{"formula": "K5LaSiPoO8", "sg": "C2/c", "xc": "ML-r²SCAN + spin-orbit coupling", "valence spin splitting coefficient α [eV Å]": 0.0000}
{"formula": "La9 Te6 Th2", "sg": "R-3m, No. 166", "xc": "ML-DFT-r2SCAN", "states at Fermi level [per eV per atom]": 0.78}
{"formula": "C2 Sc2 Se1", "sg": "C2/c, No. 15", "xc": "ML-DFT-r2SCAN", "elastic constant (C33) [GPa]": 195}
{"formula": "Y2RhIrSi4", "sg": "Amm2", "xc": "ML-DFT-r2SCAN", "width of hyperbolic range [eV]": 0.000}
{"formula": "Ag9 Mn2 Nb1", "sg": "P4/mmm, No. 123", "xc": "ML-DFT-r2SCAN", "states at the Fermi level [per eV per atom]": 0.418}
{"formula": "Ba3 Ga2 N4", "sg": "Pnna, No. 52", "xc": "ML-DFT-r2SCAN", "predicted least direct gap [eV]": 2.09}
{"formula": "In1 Zn1", "sg": "P6_3/mmc, No. 194", "xc": "ML-DFT-r2SCAN", "elastic constant (C13) [GPa]": 39}
{"formula": "elpasolite cesium sodium bismuth chloride", "xc": "ML-DFT-r2SCAN", "hydrostatic bulk modulus [GPa]": 23}
{"formula": "KSr3YO6", "sg": "P-1", "case": "at 300 K", "xc": "ML-DFT-r2SCAN", "isochoric heat capacity [MJ/(m³ K)]": 2.19}
{"formula": "double perovskite Ba2CaReO6", "sg": "I4/m, No. 87", "xc": "ML-r²SCAN+U", "width of hyperbolic range [eV]": 0.002}
{"formula": "rock-salt erbium monosulfide", "xc": "ML-DFT-r2SCAN", "interband ε2 (0.5 eV)": 6.1}
{"formula": "Cd3 S1 Se2", "sg": "Cc, No. 9", "case": "nitrogen incorporated on the sulfur sublattice, at the defect's most favorable μ limit", "xc": "ML-r²SCAN+rVV10 with HSE06 band edges", "remark": "further charges may be stable", "formation energy with Fermi level at valence band top (charge 0) [eV]": 3.52}
{"formula": "B1 Co16 Si7 Zn8", "sg": "Fm-3m, No. 225", "xc": "ML-DFT-r2SCAN", "cohesive energy [eV/atom]": 4.18}
{"formula": "Bi2 Cs5 In5 Sb3", "sg": "C2/m, No. 12", "case": "at T = 300 K", "xc": "ML-r²SCAN+rVV10", "lattice thermal conductivity [W/(m K)]": 0.39}
{"formula": "In5 Sn1", "sg": "Immm, No. 71", "xc": "ML-DFT-r2SCAN", "sunlight absorbed by an opaque piece [%]": 11.4}
{"formula": "Ba5 Sb2 Sn1", "sg": "Pnma, No. 62", "xc": "ML-r²SCAN+rVV10", "distance to the next valence band [eV]": 0.002}